According to ML-r2SCAN, Al11Y2Ca14SiGe12 (space group Cm, No. 8) has an intraband plasma frequency of 2.06 eV.